{"compound": "cubic YB12(111)/tetragonal CdSiAs2(110) stack", "method": "ML-r2SCAN+rVV10 with HSE06 band edges", "remark": "this method failed a lab check", "n-SBH [eV]": 0.50}